compound, space group, functional, electronic permittivity
InTaO4 (indium orthotantalate), P2/c, ML-r²SCANh, 4.25